Machine-learning estimates, not calculations

Calculations on hexagonal ZrB2(10-11) on a B2 ThTe(110) substrate with ML-estimated r2SCAN+rVV10 yield a W_sep of 2.1 J m-2.

With ML-estimated r2SCAN+rVV10, we obtain for CsCl-type ErMg(110) on a bcc Cr(111) substrate a W_sep of 2.8 J m-2.

With ML-estimated r2SCAN+rVV10, we obtain for tetragonal Mo2N(001) on a cubic PdCu3(100) substrate a W_sep of 3.1 J m-2.

With ML-estimated r2SCAN+rVV10, we obtain for hexagonal LiPd(10-10) on an orthorhombic PtGe2(010) substrate a W_sep of 2.7 J m-2.

With ML-estimated r2SCAN+rVV10, we obtain for fcc Cu(110) on a cubic BeSe(111)A substrate (remark: this method failed a lab check: work of separation) a W_sep of 1.4 J m-2.

Calculations on Fm-3m Co(100) on Fd-3m ZnAl2S4(111) with ML-estimated r2SCAN+rVV10 (remark: this method failed a lab check: work of separation) yield a W_sep of 1.5 J m-2.

Calculations on hexagonal La(0001) on a face-centered cubic Ag(110) substrate with ML-estimated r2SCAN+rVV10 yield a W_sep of 2.2 J m-2.

With ML-estimated r2SCAN+rVV10, we obtain for K(110) on TaN(001) (rock salt type) (remark: this method has passed no lab check, and failed one on pairs that react) a W_sep of 0.7 J m-2.

Calculations on trigonal Nd2O2Se(0001) on a tetragonal BaS3(101) substrate with ML-estimated r2SCAN+rVV10 yield a W_sep of 0.7 J m-2.

Calculations on CuAu(101) on Ta2C(0001) (anti-CdI2 structure) with ML-estimated r2SCAN+rVV10 (remark: this method has passed no lab check, and failed one on pairs that react) yield a W_sep of 4.1 J m-2.

With ML-estimated r2SCAN+rVV10, we obtain for orthorhombic HfSi(001) on an orthorhombic InBr(010) substrate (remark: this method failed a lab check: work of separation) a W_sep of 1 J m-2.

Calculations on orthorhombic PtGe(001) on a face-centered cubic Ni(110) substrate with ML-estimated r2SCAN+rVV10 yield a W_sep of 3.4 J m-2.

With ML-estimated r2SCAN+rVV10, we obtain for Pnma HfSi(001) on P3121 BaZnO2(10-10) (remark: this method failed a lab check: work of separation) a W_sep of 2.7 J m-2.

With ML-estimated r2SCAN+rVV10, we obtain for cubic TaN(100) on a trigonal Ni2In3(01-11) substrate a W_sep of 1.7 J m-2.

Calculations on rhombohedral RbTbS2(10-14) on a monoclinic Cu2SiS3(010) substrate with ML-estimated r2SCAN+rVV10 yield a W_sep of 0.6 J m-2.

With ML-estimated r2SCAN+rVV10, we obtain for half-Heusler TaRuSb(100) on a cubic ZnTe(100) substrate a W_sep of 1.8 J m-2.

Calculations on monoclinic Ni3Sn4(100) on a rhombohedral Tl2O(0001) substrate with ML-estimated r2SCAN+rVV10 (remark: this method failed a lab check: work of separation) yield a W_sep of 1.1 J m-2.

With ML-estimated r2SCAN+rVV10, we obtain for Ga(010) on orthorhombic perovskite-type LaScO3(001) (remark: this method failed a lab check: a work of adhesion's change between two substrates) a W_sep of 1.1 J m-2.

Calculations on P63/mmc TaS2(0001) on P6/mmm HfB2(10-11) with ML-estimated r2SCAN+rVV10 yield a W_sep of 1.7 J m-2.

Calculations on Ag(001) on rock salt-type LiF(110) with ML-estimated r2SCAN+rVV10 (remark: this method failed a lab check: a work of adhesion's change between two substrates) yield a W_sep of 0.5 J m-2.

Calculations on hexagonal Be(0001) on a hexagonal ZnO(0001)A substrate with ML-estimated r2SCAN+rVV10 (remark: this method failed a lab check: work of separation) yield a W_sep of 2.6 J m-2.

With ML-estimated r2SCAN+rVV10, we obtain for P6/mmm YSi2(11-20) on Fm-3m ErAs(100) a W_sep of 1.1 J m-2.

Calculations on cubic KHgF3(110) on an orthorhombic perovskite YScO3(100) substrate with ML-estimated r2SCAN+rVV10 yield a W_sep of 1.9 J m-2.

With ML-estimated r2SCAN+rVV10, we obtain for cubic ScAl3(100) on a monoclinic CuAl(11-2) substrate a W_sep of 2.7 J m-2.

Calculations on cubic Laves phase YRh2(100) on a cubic Ba3SnO(100) substrate with ML-estimated r2SCAN+rVV10 yield a W_sep of 2.5 J m-2.

With ML-estimated r2SCAN+rVV10, we obtain for orthorhombic SrCaSn(100) on a hexagonal BeO(0001)B substrate a W_sep of 1.5 J m-2.

With ML-estimated r2SCAN+rVV10, we obtain for P4/nmm PaAs2(001) on Pm-3m NdCd(111) a W_sep of 1.8 J m-2.

With ML-estimated r2SCAN+rVV10, we obtain for tetragonal ZnGa2S4(100) on an orthorhombic GeAsSe(001) substrate a W_sep of 0.2 J m-2.

Calculations on tetragonal Pt2Si(100) on a rhombohedral BaSiF6(11-20) substrate with ML-estimated r2SCAN+rVV10 (remark: this method failed a lab check: work of separation) yield a W_sep of 0.3 J m-2.

With ML-estimated r2SCAN+rVV10, we obtain for trigonal Sb2Te(0001) on a cubic LiZn(111) substrate a W_sep of 1 J m-2.

With ML-estimated r2SCAN+rVV10, we obtain for Cu3Au-type NbIr3(111) on a tetragonal Mo5Si3(101) substrate a W_sep of 5 J m-2.

With ML-estimated r2SCAN+rVV10, we obtain for Pm-3m ScPt(110) on Fm-3m NiSi2(110) a W_sep of 2.6 J m-2.